Estimated by a model fitted to DFT

hexagonal BN, diffusion of the $\mathrm{Cl_{N}}$-$\mathrm{V_{N}}$ complex, +1 charge state / ML-predicted DFT (r2SCAN) / migration barrier 5.8 eV